Q: What does ML-r²SCAN with HSE06's shift give for Si0.66Hf0.34O2 glass (remark: a learned potential made the glass; this method failed a lab check)?
A: The predicted Tauc gap is 6.2 eV.

Task: estimate the ML-r2SCAN result for the (110) surface of Sr2Ir (space group Fm-3m).
Answer: work function 2.6 eV

Task: estimate the ML-r2SCAN result for Rb2PbP4O12 (space group I-4).
Answer: bulk modulus 34 GPa

Q: What does an ML model of the study of a defect (r²SCAN, against HSE06's band edges) give for an interstitial H atom (H_i) in copper indium selenide (CuInSe2) (space group I-42d) (remark: further charges may be stable)?
A: The defect's formation energy in mid-gap, under the growth that favours it is 1.5 eV.

Task: estimate the ML-r²SCAN+rVV10 with HSE06 band edges result for the YAg(100)/Ag2BaS2(0001) interface (remark: this method failed a lab check).
Answer: electron barrier 0.0 eV

Q: What does ML-r²SCAN+D3 give for Ga0.51Si0.18As0.31 glass (remark: a learned potential made the glass)?
A: The formation energy is -0.4 eV/atom.

Task: estimate the ML model of a learned potential result for amorphous La61Si39 oxide.
Answer: density 5.0 g/cm³

Task: estimate the ML-r2SCAN result for C12H17BO4S (space group P-1).
Answer: hole mass 9 m_e

Task: estimate the ML-r2SCAN result for TaPtB (space group Cmcm).
Answer: predicted band gap 0.0 eV

Q: What does ML-r²SCAN+rVV10 with HSE06 band edges give for an O-site vacancy (V_O) in ZrW4O12 (space group P21/c) (remark: further charges may be stable)?
A: The transition level above valence band (+1/0) is 0.9 eV.

Task: estimate the ML-r2SCAN result for Mo3Ti/a-ZrO2, with 4.5 O/nm² at the interface (remark: a learned potential made the glass).
Answer: unrelaxed work of separation 3.4 J/m²

Q: What does ML-HSE06+SOC give for the junction between MgS and Ge0.71875Si0.28125 (substrate: Ge(001)) (remark: this method failed a lab check)?
A: The electron barrier from the first layer into the second is -0.5 eV.

Task: estimate the ML-r²SCAN+rVV10 result for a (001) slab of GaAl3S6 (space group P21).
Answer: ionization potential 6.6 eV

Q: What does ML-r²SCAN+rVV10 give for Si0.81Ti0.19O2 glass (remark: a learned potential made the glass)?
A: The density is 2.4 g/cm³.

Q: What does ML-r²SCAN and r²SCAN+rVV10 give for LuAsF8 (space group P21/m)?
A: The electronic permittivity is 2.2.

Q: What does ML-r2SCAN give for BaTi8Pb7O24 (space group P42/mnm)?
A: The hole mass is 0.8 m_e.

Task: estimate the ML-r2SCAN result for TaBi2CO7 (space group C2221).
Answer: hole mass 2.0 m_e

Q: What does ML-r²SCAN+rVV10 with HSE06 band edges give for the CuAu3(111)/LiNbO2(0001) interface (remark: this method failed a lab check)?
A: The electron barrier is 2.2 eV.

Task: estimate the ML-HSE06 result for SnSr2CaS4 (space group C2/c).
Answer: electronic permittivity 5.5

Task: estimate the ML-r2SCAN result for TiSiMgOxNy glass (Ti:Si:Mg = 73:17:10, O:N = 56:44) (remark: a learned potential made the glass).
Answer: static dielectric constant 26

Task: estimate the ML-r²SCAN+rVV10 with HSE06 band edges result for ZnGeN2(100) covered by BaSiF6(10-10).
Answer: valence offset (film less substrate) -4.3 eV

Q: What does ML-HSE06+SOC give for the junction between Ge and Al0.4375In0.5625P (substrate: GaSb(001)) (remark: this method failed a lab check)?
A: The electron barrier from the first layer into the second is 0.7 eV.

Task: estimate the ML-r²SCAN with HSE06 band edges result for the β-Ga2O3(001)–TaPt3 interface (remark: this method failed a lab check).
Answer: electron barrier 0.5 eV

Task: estimate the ML-r2SCAN result for a (100) slab of Ni3GaC (space group Pnma).
Answer: surface energy 1.7 J/m²

Q: What does ML-r2SCAN give for Li3Al4AsS6 (space group R3) (remark: without LO-TO splitting)?
A: The top optical phonon is 467 cm⁻¹.

Q: What does ML-r²SCAN with HSE06 band edges give for N on O's site in SrTe3O8 (space group P42/m) (in the growth that favours it most) (remark: further charges may be stable)?
A: The formation energy with Fermi level in mid gap is 3.8 eV.

Q: What does ML-r²SCAN+rVV10 give for Cmcm TiSi2(010) on P-3m1 Ti2O(01-11) (remark: this method failed a lab check)?
A: The work of separation is 3.5 J/m².

Q: What does ML-r²SCAN+rVV10 give for K2WO4 (space group Pnma) (at 300 K)?
A: The isotopically pure lattice thermal conductivity is 0.8 W/(m K).

Q: What does ML-HSE06 give for the (001) surface of Sc2SbAs (space group I-42d) (from the bulk band edges)?
A: The ionization potential is 5.0 eV.

Q: What does ML-r2SCAN give for Ta5Nb5B2Ru8 (space group P-4m2)?
A: The energy of formation is -0.5 eV per atom.

Q: What does ML-r²SCAN+rVV10 with HSE06 band edges give for ZrSiO4(100) covered by SrAgP(0001)?
A: The valence offset (film less substrate) is 5.7 eV.

Task: estimate the ML-r²SCAN with hybrid band edges result for the a-Lu0.6V0.4O1.16N0.5/SiGe insulator-semiconductor interface (remark: a learned potential made the glass; this method failed a lab check).
Answer: electron barrier 1.0 eV